Surrogate-model predictions

At the estimated HSE06 level, Hf on Al's site next to interstitial Cl in wurtzite AlN in P63mc shows a pair binding energy for Hf_Al¹⁺ + Cl_i¹⁻ -> (Hf_Al-Cl_i)⁰ (isolated defects minus complex) of 1.33 eV.
According to estimated HSE06, O on Si's site next to Ti on Si's site in 4H-SiC in P63mc has a pair binding energy for O_Si²⁺ + Ti_Si⁰ -> (O_Si-Ti_Si)²⁺ (isolated defects minus complex) of 0.42 eV.
At the ML-HSE06 level, C on Hf's site next to P on Hf's site in monoclinic HfO2 in P21/c shows a pair binding energy for C_Hf³⁺ + P_Hf¹⁺ -> (C_Hf-P_Hf)⁴⁺ (isolated defects minus complex) of 0.9 eV.
At the estimated HSE06 level, B on the Al site paired with P on the Al site in θ-alumina (remark: shallow levels aren't counted) shows a transition level (0/2-) above E_v of 5.73 eV.
According to ML-estimated HSE06, Mo on Ga's site next to Ti on Ga's site in wurtzite GaN in P63mc has a pair binding energy for Mo_Ga²⁺ + Ti_Ga¹⁺ -> (Mo_Ga-Ti_Ga)³⁺ (isolated defects minus complex) of -0.81 eV.
At the ML-estimated HSE06 level, a Ga vacancy paired with Mn in an interstitial position in beta-gallium oxide in C2/m (remark: shallow levels aren't counted) shows an acceptor level (0/1-) above E_v of 2.5 eV.
According to estimated HSE06, P on Si's site next to interstitial Mn in diamond cubic Si in Fd-3m has a pair binding energy for P_Si¹⁺ + Mn_i⁰ -> (P_Si-Mn_i)¹⁺ (isolated defects minus complex) of 0.11 eV.